Compound & Symmetry & Case & Theory & Remark & Result \\
\hline
CsCa$_{2}$Ac$_{2}$La$_{2}$F$_{17}$ & #74 & - & ML-DFT (r2SCAN) & - & effective mass of holes 8.1 m0 \\
AlF$_{3}$ & #167 & O at the F position & ML-DD-RSH-CAM & further charges may be stable & ε(1+/0) − E$_{v}$ 4.46 eV \\
CdTe–MgTe$_{0.875}$S$_{0.125}$ heterointerface on a (001) CdTe substrate & - & - & ML-HSE06 + SOC & this method failed a lab check & CBO (MgS$_{0.125}$Te$_{0.875}$ relative to CdTe) 0.86 eV \\
In$_{0.125}$Al$_{0.4375}$Ga$_{0.4375}$N–Al$_{0.875}$In$_{0.125}$N heterointerface on a (10$\bar{1}$0) Al$_{0.5}$Ga$_{0.5}$N substrate & - & - & ML-HSE06 + SOC & this method failed a lab check & CBO (In$_{0.125}$Al$_{0.875}$N relative to In$_{0.125}$Al$_{0.4375}$Ga$_{0.4375}$N) 0.44 eV \\
FeMg$_{5}$ & #13 & - & ML-DFT (r2SCAN) & - & plasma energy ħω_p 3.69 eV \\
α-Al (110) on brownmillerite-type Ca$_{2}$Al$_{2}$O$_{5}$ (010) & - & - & ML-r²SCAN+rVV10 & this method failed a lab check & interface separation energy 1.47 J/m2 \\
Ca3WO6 & P21/c & - & ML-r²SCAN+U & - & predicted band gap 3.72 eV \\
Na$_{2}$(O$_{2}$)Br & #12 & - & ML-r²SCAN+rVV10 & - & effective mass of holes 6.4 m0 \\
Sr$_{2}$PAt & #166 & - & ML-r²SCAN+rVV10 & - & predicted band gap 1.84 eV \\
tetragonal LaOCl (001)/orthorhombic ScAlN$_{2}$ (110) [wurtzite (10-10)] & - & - & ML-r²SCAN+rVV10 with HSE06 band edges & - & VBO (LaOCl relative to ScAlN$_{2}$) -2.75 eV \\
bixbyite-structured Sc$_{2}$O$_{3}$ (110)–Cu$_{3}$Au (111) interface & - & - & ML-r²SCAN+rVV10 & this method failed a lab check & work of interfacial separation per unit area 1.02 J/m2 \\
NaInSe$_{2}$ & #122 & - & ML-DFT (r2SCAN) & - & m$_{e}$* 0.220 m0 \\
Lu$_{2}$Nb$_{4}$Ga$_{3}$N$_{3}$ & #63 & - & ML-DFT (r2SCAN) & - & predicted band gap 0.00 eV \\
ZnSbO$_{2}$At & #1 & - & ML-r²SCAN+rVV10 & - & effective mass of holes 0.88 m0 \\
Nb$_{4}$N$_{5}$/β-Ga$_{2}$O$_{3}$ (001) interface & - & - & ML-r²SCAN with HSE06 band edges & this method failed a lab check & n-SBH 0.24 eV \\
ErSc2Te & Cmcm & neutral Sc vacancy, Sc-rich & ML-DFT (r2SCAN) & - & energy of formation 1.38 eV \\